Approximate values from a learned model for possibly hypothetical materials (not first-principles results):

According to ML-r²SCAN, NaReF₆ (R3̄, rhombohedral) has a F_vib(298 K) of 2 meV per atom.
According to ML-r2SCAN+U, Li₃Co(CO₂)₆ (R3̄, rhombohedral) has a F_vib(298 K) of 94 meV per atom.
According to ML-r2SCAN+rVV10, TlDy₂CuTe₄ (Cmcm, orthorhombic) has a F_vib(298 K) of -70 meV per atom.
At the ML-r²SCAN level, Mg₁₆Ti₂₄C₂₁N₁₄ (Ibam, orthorhombic) shows a F_vib(298 K) of 60 meV per atom.